compound  space group  functional  result
MgCl2 (anhydrous magnesium chloride)  #12  ML-hybrid DFT (HSE06)  high-frequency relative permittivity 2.72
LiAgAu2Ti2O6  #5  ML-DFT (r2SCAN)  high-frequency relative permittivity 7.67
CsSr4Mg7CuS12  #2  ML-r2SCAN and HSE06  high-frequency relative permittivity 4.12
TiO(OH)2  P21/c  ML-DFT (r2SCAN)  r2SCAN electronic dielectric constant 4.18
SrLu2Te4  #62  ML-HSE06, on the structure from r2SCAN  high-frequency dielectric constant (HSE06) 7.35
MgAl2Se4  #82  ML-r2SCAN and r2SCAN+rVV10  high-frequency relative permittivity 4.95
CsGeIn4I8  #1  ML-DFT (r2SCAN)  r2SCAN electronic dielectric constant 6.01
RbMnF4·2H2O  C2/c  ML-r2SCAN+U and HSE06  high-frequency relative permittivity 2.11
K3TaSe4  I-43m  ML-hybrid DFT (HSE06)  high-frequency relative permittivity 4.03
Cu2AlSiSeS3  #8  ML-DFT (r2SCAN)  r2SCAN electronic dielectric constant 6.88
La2Y3TiSbO12  P21/m  ML-hybrid DFT (HSE06)  high-frequency relative permittivity 4.05
KAgS  #166  ML-DFT (r2SCAN)  r2SCAN electronic dielectric constant 4.33
Na(BF4)2  #146  ML-r2SCAN+rVV10 and HSE06  high-frequency relative permittivity 1.86
Ca3Bi2O6  R-3  ML-PBE0  high-frequency relative permittivity 3.74
BaBeGeO4  P21/c  ML-DFT (r2SCAN)  high-frequency relative permittivity 3.12
Hg2NpO4  #15  ML-DFT (r2SCAN)  high-frequency relative permittivity 6.02